formula & space group & functional & remark & predicted energy band gap [eV] \\
\hline
TaCaBaN3 & C2/c & ML-HSE & - & 2.94 \\
molybdenum pentoxide (Mo2O5) & Pmmn & ML-HSE & - & 1.28 \\
IrAg3I2F6 & C2/m & ML-HSE & - & 0.09 \\
BiMnO4 & I41/amd & ML-HSE & - & 1.95 \\
ordered Mg2Sn0.4Ge0.6O4 & P-3m1 & ML-HSE & - & 4.42 \\
NaTlBeF4 & P21/m & ML-HSE & - & 5.88 \\
ReK2N3 & Cmcm & ML-DD-RSH-CAM with spin-orbit coupling & - & 2.25 \\
lithium phosphate (Li3PO4) & Pmn21 & ML-DD-r2SCANH with spin-orbit coupling & - & 10.69 \\
Ni2Li3F7 & Cmc21 & ML-HSE & - & 6.35 \\
LuBiO3 & P2 & ML-HSE & - & 3.86 \\
Cd3NiO4 & R-3m & ML-HSE & - & 1.22 \\
Sn2CaSb2 & R-3m & ML-HSE & - & 0.00 \\
Ag3S2O7 & P-1 & ML-HSE & - & 3.40 \\
BeMgCdSe3 & C2221 & ML-DD-r2SCANH with spin-orbit coupling & - & 3.61 \\
Rh3Eu3Ca8Ba2O26 & Pmc21 & ML-HSE & - & 0.56 \\
boron (B) & Pm & ML-HSEsol & - & 2.00 \\
AuPd2Ba6 & R3 & ML-HSE & - & 0.00 \\
ZnCdGa4S8 & C2 & ML-HSE & - & 3.13 \\
Zn2PCl & I-42d & ML-HSE & - & 2.96 \\
EuNaP2S6 & Amm2 & ML-HSE & - & 1.62 \\
U3Fr2S6 & C2/m & ML-HSE & - & 0.00 \\
ZnRh3C & Pm-3m & ML-HSE & - & 0.00 \\
GaLiGe2N4 & I-4 & ML-HSE & - & 3.79 \\
InSbP4O14 & Pna21 & ML-HSE & - & 5.29 \\
CuPtTa & P-6m2 & ML-HSE & - & 0.00 \\
AuPrSi & P63mc & ML-HSE & 4f levels left out & 0.00 \\
Ca4RaSe5 & C2/m & an ML model of an optimally tuned hybrid with spin-orbit coupling & - & 3.52 \\
PaAgNa2O4 & P21212 & ML-HSE & - & 3.69 \\
Ca3P2 & Ia-3 & ML-HSE & - & 2.38 \\
Al6Ga2BiN9 & Cmc21 & ML-HSE & - & 2.05 \\
Sn4TiInCu3 & P2/c & ML-HSE & - & 0.00 \\
C20H14ClNO3 & P-1 & ML-HSE & - & 3.14 \\